Machine-learning estimates, not calculations

monoclinic Ni3Sn4 (100)/tetragonal TaP (103) interface by surrogate r2SCAN+rVV10 => work of separation 2.51 J m-2
tetragonal AgAlSe2 (110)/cubic CaO (100) interface by surrogate r2SCAN+rVV10 => work of separation 0.69 J m-2
Fm-3m Cu(111) on P-62m Pd2Ge(10-10) by surrogate r2SCAN+rVV10 => work of separation 2.92 J m-2
P4/mmm FeNi(001) on P6/mmm AlB2(0001) by surrogate r2SCAN+rVV10 => work of separation 4.39 J m-2